formula  symmetry  system  method  remark  result
CoTiO(PO4)  No. 62  -  ML-r2SCAN+U and HSE06  -  static permittivity 11.7
InGaO3  No. 194  Br(O) defect  ML-r2SCAN with HSE06 band edges  further charges may be stable  transition level above valence band (+1/0) 3.25 eV
LiHfPtAl  No. 216  (100)-oriented surface, from the bulk band edges  ML-r2SCAN+rVV10  -  ionization energy 3.88 eV
CaRuSiSe5  No. 4  one silicon and one ruthenium atom with their lattice sites swapped, charge: 0  ML-r²SCAN  -  energy to exchange two nearby atoms 1.97 eV
O3ZrAs4  No. 123  -  ML-r²SCAN  -  shear modulus 34.9 GPa
MgCN2  No. 122  vanadium in an interstitial position  an ML model of the study of a defect (r2SCAN, against HSE06's band edges, with one trapped carrier's self-interaction removed)  further charges may be stable  defect's formation energy in mid-gap, under the growth that favours it 4.33 eV
Sc4TaC4  No. 166  -  ML-r²SCAN  -  bulk modulus 138 GPa
NaZnSnSb  No. 169  Gd(Na) defect  ML-r2SCAN+rVV10 with HSE06 band edges  further charges may be stable; 4f levels left out  transition level above valence band (0/-1) 0.61 eV
VP4 on an InP(001) substrate  -  -  ML-r2SCAN with HSE06 band edges  this method failed a lab check  electron barrier 0.40 eV
Ca5LaZn4Ru3  I-4m2  -  ML-r²SCAN  -  energy of formation -0.15 eV/atom
amorphous As51Ge14S35  -  -  ML-r²SCAN  a learned potential made the glass  static dielectric constant 11.0
Pb2Ga4SiO10  No. 43  (132)-oriented surface  ML-r²SCAN  -  surface energy 0.95 J/m2
TiSi2(111) [Fddd] on top of hexagonal LiO(10-10)  -  -  ML-r2SCAN+rVV10  this method failed a lab check  work of separation 2.28 J/m²
cubic TaN(100) on top of tetragonal ZrSiS(001)  -  -  ML-r2SCAN+rVV10  this method failed a lab check  work of separation 1.21 J/m²
InCrNbO7  No. 147  v(O)× defect, O-rich  ML-r²SCAN  -  defect formation energy 2.67 eV
La0.5Y0.5ScO3/K0.5Ag0.5Nb0.75Sb0.25O3 on K0.5Ag0.5Nb0.75Sb0.25O3(001)  -  -  an ML model of a dielectric-dependent hybrid + spin-orbit coupling  this method failed a lab check  electron barrier from the first layer into the second -3.22 eV